Neural-network predictions for known or invented materials:

Task: estimate the ML-r²SCAN result for LaYGeIr (Pbcn).
Answer: plasmonic quality −ε1/ε2 at 633 nm 0.01

Q: What does ML-r²SCAN give for Sc2Si3Pd10Pb2 (Cm)?
A: The plasmonic quality −ε1/ε2 at 633 nm is 0.12.

Task: estimate the ML-r²SCAN result for magnesium nickel germanide (Mg14NiGe) (P-6m2).
Answer: plasmonic quality −ε1/ε2 at 633 nm 1.32

Task: estimate the ML-r²SCAN result for the Ca-Ir-Al-La compound CaIrAlLa (I41md).
Answer: plasmonic quality −ε1/ε2 at 633 nm 0.15

Task: estimate the ML-r²SCAN result for the Mg-Pt-Al compound Mg3Pt3Al (R-3m).
Answer: plasmonic quality −ε1/ε2 at 633 nm 0.76

Task: estimate the ML-r²SCAN result for titanium vanadium iridium nitride (Ti7V12IrN19) (Cmcm).
Answer: plasmonic quality −ε1/ε2 at 633 nm 0.33

Task: estimate the ML-r²SCAN result for calcium rhodium platinum boride (Ca2Rh5PtB2) (P4/mbm).
Answer: plasmonic quality −ε1/ε2 at 633 nm 0.15

Task: estimate the ML-r2SCAN+rVV10 result for the Au-Ga-Bi compound AuGaBi3 (Ima2).
Answer: plasmonic quality −ε1/ε2 at 633 nm 0.48

Q: What does ML-r²SCAN give for the Rh-Al-Cu compound Rh2Al2Cu (C2/m)?
A: The plasmonic quality −ε1/ε2 at 633 nm is 0.25.

Task: estimate the ML-r²SCAN result for the Y-La-Ir compound Y6La23Ir (Fm-3m).
Answer: plasmonic quality −ε1/ε2 at 633 nm 0.52

Task: estimate the ML-r²SCAN result for the Pt-In-Pd compound PtIn4Pd (C2/m).
Answer: plasmonic quality −ε1/ε2 at 633 nm 0.67

Task: estimate the ML-r²SCAN result for Lu2Hg3OsRhPb (P4/mmm).
Answer: plasmonic quality −ε1/ε2 at 633 nm 0.14

Task: estimate the ML-r²SCAN result for the Ta-Zn-Ga-Ni compound Ta4ZnGaNi6 (P4/mmm).
Answer: plasmonic quality −ε1/ε2 at 633 nm 0.11

Q: What does ML-r2SCAN+U+rVV10 give for potassium strontium fluoride (KSrF2) (R-3m)?
A: The plasmonic quality −ε1/ε2 at 633 nm is 1.96.

Task: estimate the ML-r²SCAN result for the Ba-Pd-In-Ga compound BaPd2InGa (P4/nmm).
Answer: plasmonic quality −ε1/ε2 at 633 nm 1.03

Q: What does ML-r²SCAN give for Y2Th3Fe9Co8B (P4/mmm)?
A: The plasmonic quality −ε1/ε2 at 633 nm is 0.05.